# Predictions of a model fitted to DFT for materials that may not exist (not first-principles results)

We ran ML-r2SCAN+rVV10 on Na₁₀O₃Br₄ (I4/mmm, No. 139) and found that its energy separation between the two lowest conduction bands is 1.13 eV.
When MgCdTe2 (P3m1) is calculated with ML-r2SCAN+rVV10, the energy separation between the two lowest conduction bands is 1.28 eV.
We ran ML-DFT (r2SCAN) on RaCaSO6 (P312) and found that its energy separation between the two lowest conduction bands is 1.65 eV.
We ran ML-r2SCAN+rVV10 on Hf(TeO₃)₂ (R3̄, No. 148) and found that its energy separation between the two lowest conduction bands is 0.33 eV.
When Ba₂SiSb₄S₁₀ (P4₂/mbc, No. 135) is calculated with ML-r2SCAN+rVV10, the energy separation between the two lowest conduction bands is 0.11 eV.
We ran ML-r2SCAN+rVV10 on CaZn₂(AlO₃)₂ (P3̄, No. 147) and found that its energy separation between the two lowest conduction bands is 2.94 eV.
When ZrAgNO (P4/nmm) is calculated with ML-DFT (r2SCAN), the energy separation between the two lowest conduction bands is 0.66 eV.
When SrTi(BO₃)₂ (R3̄, No. 148) is calculated with ML-DFT (r2SCAN), the energy separation between the two lowest conduction bands is 0.09 eV.